Estimates, from a fitted model

Columns: ML-estimated Youngs modulus [GPa]; ML-estimated Debye temperature θ_D [K]; ML-estimated thermal conductivity [W/(m K)]; ML-estimated incompressibility [GPa]
BaCo2B2 is 133 380 18 77
Gd0.94Er0.06Fe3.96Al8 is 193 500 14 118
Ta2Mn is 236 310 19 222
SrCdSe2 is 59 220 1.3 47.9
Pt0.85Rh0.15 is 190 250 49 269
CaFeCoAs2 (No. 139) is 91 250 5.0 59
K6Fe2O5 is 37.7 280 1.9 38.9
SrGe4Ni9 (I4/mcm) is 151 330 11 139
Ta0.87Re0.13 is 228 280 31 222
ordered Ti3Sn0.4Ge0.6C2 is 293 660 30 171
Ca3Se8 is 47.8 230 1.2 35.8
Si0.8Hf0.2S is 68 320 2.5 39.5
Tb2ZrO5 is 187 430 3.4 147
Mg5Dy5Al12Si6Ni4 is 150 450 24 88
Pt0.9Sn0.1 is 166 220 29 255
Zn2Sn3O8 (No. 212) is 147 410 6.0 146
CaZr4S6O27 is 78 430 3.1 48.0
Tm0.6Nb0.4B2 is 448 730 53 219
Zn9.7291Ga0.3009Co2.84 is 144 360 24 113
La0.2Gd0.8 is 49.7 160 6.9 34.1
Fe3BPt is 208 340 12 204
Ta0.1Se0.9C is 16.0 160 2.9 10.6
Si0.87Ge0.13 is 146 550 34 92
Ta0.3201La0.0099Fe0.22Al0.45 is 259 420 6.3 180